- Sn3MnTe4 (Cmmm): ML-r²SCAN+rVV10 imaginary part of the dielectric constant due to interband transitions at 0.75 eV 12.0